Approximate values from a learned model for known or invented materials

[ML-DFT-r2SCAN] TiAg2Si2 (I4/mmm, no. 139): interband ε2 at 5 eV = 9